Estimates from a network trained on simulations for possibly hypothetical materials

With ML-r2SCAN, we obtain for In6Cu2P2C (space group #25) an elastic constant (C44) of 25.3 GPa. With ML-r2SCAN, we obtain for PdZnIr2 (space group #139) an elastic constant (C44) of 137.2 GPa. Calculations on RbCu2Bi4As2S5 (space group #8) with ML-r2SCAN yield an elastic constant (C44) of 16.0 GPa. With ML-r2SCAN, we obtain for TiVMo (space group #74) an elastic constant (C44) of 48.6 GPa. Calculations on Nd4AgAu3 (space group #6) with ML-r2SCAN yield an elastic constant (C44) of 29.5 GPa. Calculations on Mn2Pd2Au5 (space group #9) with ML-r2SCAN yield an elastic constant (C44) of 52.7 GPa. With ML-r2SCAN, we obtain for K5BiF8 (space group P4332) an elastic constant (C44) of 13.1 GPa. Calculations on Mo3Fe2C (space group #213) with ML-r2SCAN yield an elastic constant (C44) of 94.5 GPa. Calculations on Mg3YAu4 (space group #229) with ML-r2SCAN yield an elastic constant (C44) of 38.6 GPa. Calculations on Ti3Zn3C (space group Fd-3m) with ML-r2SCAN yield an elastic constant (C44) of 96.9 GPa. With ML-r2SCAN, we obtain for Cd2YTaO6 (space group Pmc21) an elastic constant (C44) of 61.9 GPa. With ML-r2SCAN, we obtain for InZn9La2 (space group #123) an elastic constant (C44) of 35.0 GPa. Calculations on La2Y3Hf3Sb5Pt10 (space group #5) with ML-r2SCAN yield an elastic constant (C44) of 55.9 GPa. With ML-r2SCAN, we obtain for MnNi5Ge3 (space group #193) an elastic constant (C44) of 38.9 GPa. With ML-r2SCAN+rVV10 and r2SCAN, we obtain for Cu2BeTe3 (space group Cmc21) an elastic constant (C44) of 17.6 GPa. With ML-r2SCAN+rVV10, we obtain for Mo3PdTe8 (space group #12) an elastic constant (C44) of 18.7 GPa. With ML-r2SCAN+rVV10, we obtain for C6H12YN8O8 (space group #2) an elastic constant (C44) of 11.6 GPa. Calculations on Nb4CrO9S (space group #160) with ML-r2SCAN+rVV10 yield an elastic constant (C44) of 33.8 GPa. Calculations on Zr5Al2Ca3 (space group R-3m) with ML-r2SCAN yield an elastic constant (C44) of 30.9 GPa. Calculations on Ag3Sn2Te20Rh8 (space group Amm2) with ML-r2SCAN+rVV10 yield an elastic constant (C44) of 24.2 GPa. With ML-r2SCAN, we obtain for SrNi4Sb2 (space group #140) an elastic constant (C44) of 43.6 GPa. Calculations on LaRhCuSi2 (space group #129) with ML-r2SCAN yield an elastic constant (C44) of 86.5 GPa. With ML-r2SCAN+U, we obtain for MgZnIr4O8 (space group #160) an elastic constant (C44) of 51.0 GPa. Calculations on La2Mn2O7 (space group #227) with ML-r2SCAN+U yield an elastic constant (C44) of 98.4 GPa.